Ga11H12AgIN2 [#2] by ML-r2SCAN+rVV10 shifted to the HSE06 gap → Abbe number Vd 9.1
Na3SCl7 [#8] by ML-r2SCAN shifted to the HSE06 gap with spin–orbit coupling → Abbe number Vd 8.9
Rb2Pt(BrO3)6 [#148] by ML-r2SCAN shifted to the HSE06 gap → Abbe number Vd 24.1
C4H6FN3Hg [#122] by ML-r2SCAN+rVV10 shifted to the HSE06 gap → Abbe number Vd 35.8
CaNiB2Se5 [#1] by ML-r2SCAN+U shifted to the HSE06 gap → Abbe number Vd 7.7
CdSr2Si3O9 [P-1] by ML-r2SCAN shifted to the HSE06 gap → Abbe number Vd 64
PoCo3(P2O7)2 [#14] by ML-r2SCAN+U shifted to the HSE06 gap → Abbe number Vd 43.4
YNi2ScO7 [#74] by ML-r2SCAN+U shifted to the HSE06 gap → Abbe number Vd 6.02